Properties predicted by machine learning for possibly hypothetical materials:

compound  space group  theory  result
Ba in Au at 600 K  -  ML-DFT-r2SCAN  segregation free energy at grain boundaries (ΔF_seg) -1.63 eV
LaMgTiN3(111) surface  Fddd  ML-DFT-r2SCAN  E_vac − E_VBM 3.36 eV